However they are worded, all statements below give machine-learned estimates of the named method's results, not calculations or measurements. Some random noise has been added.

Next is a single C interstitial placed at the PdGa (relaxed from COD 8103055)-on-Si(110) interface (remark: an idealized interface), where ML-estimated r2SCAN puts the interface segregation energy (referenced to the dopant inside the semiconductor, negative if the best interface site attracts it) at about -2.2 eV.
ML-estimated r2SCAN minimum segregation energy (interface minus semiconductor interior, at the most favourable site) for the WSi2/Si(001) heterointerface hosting C at a site normally held by Si (remark: an idealized interface): 0.4 eV.
The bulk-to-interface segregation energy that ML-estimated r2SCAN assigns to NiGe on Si(111) with a single Se atom replacing Si at the interface (remark: an idealized interface) is -1.4 eV.
If you need the segregation energy (minimum dopant energy over interface sites minus its energy within the semiconductor) for Se on a host lattice site at the plane of contact between LaZn4 and Si(001) (remark: an idealized interface), ML-estimated r2SCAN gives about -3.6 eV.
The ML-estimated r2SCAN result for the segregation energy (minimum dopant energy over interface sites minus its energy within the semiconductor) of a single Co interstitial in the interfacial region of La5Si3 (relaxed from COD 1531377)/Si(001) (remark: an idealized interface) is -1.7 eV.
ML-estimated r2SCAN | a single Hf interstitial where ScCu meets Si(001) (remark: an idealized interface) | segregation energy (energy change on moving the dopant from inside the semiconductor to its most stable interface site) | about -2.78 eV
